Approximate values from a learned model for possibly hypothetical materials (not simulated directly).

We ran ML-r²SCAN+rVV10 on GeSb₂Te₄(0001) deposited on Mn₂Au(110) (remark: this method failed a lab check) and found that its ideal work of separation is 1.11 J/m². We ran ML-r²SCAN+rVV10 on the (102) surface of AgCa2AlSe4 [I-42m] and found that its surface energy γ is 0.55 J/m². When an Ag₃O₂Rb(010) slab [Ibam, No. 72] (from the bulk band edges) is calculated with ML-r²SCAN, the ionisation energy is 4.21 eV. We ran ML-r²SCAN+rVV10 on BaF₁₀Te₂ [C2/c, No. 15] and found that its effective mass of holes is 5.1 m0. When a-Co₆₆Y₂₀P₁₄ (at.%) is calculated with ML-r²SCAN (remark: a learned potential made the glass), the energy of formation is -0.25 eV atom⁻¹. We ran ML-r²SCAN on As₂Ca₆Ce₃N₁₈Ta₄ [R3̄, No. 148] and found that its conduction-band effective mass is 20.3 m0. When a Ge₄W₃(105) slab [Immm, No. 71] is calculated with ML-r²SCAN, the O adsorption energy (r2SCAN) is -0.81 eV. When a Ba₃O₈Si₂Sr(011̄1) slab [P3̄m1, No. 164] is calculated with ML-r²SCAN, the surface energy γ is 0.79 J/m². We ran ML-r²SCAN on Ba3Pt10Si5 [R3m] and found that its incompressibility is 123 GPa. We ran ML-PBE0 on BaAgP3O9 [P212121] and found that its estimated VBM–CBM gap is 5.86 eV. We ran ML-r²SCAN on Al₂CdP₄Si [P1̄, No. 2] (temperature: 300) and found that its isotopically pure average lattice thermal conductivity at 300 K (r2SCAN, BTE) is 17.7 W m⁻¹ K⁻¹. When an AgGaMn₂(102) slab [P4/mmm, No. 123] is calculated with ML-r²SCAN, the vacuum work function is 4.33 eV.